Surrogate-model predictions

Crystal  System  Functional  Binding energy with the Fermi level at mid-gap [eV]
polar orthorhombic HfO2  Be at a Hf site paired with Si in place of one Hf atom  estimated HSE06  0.75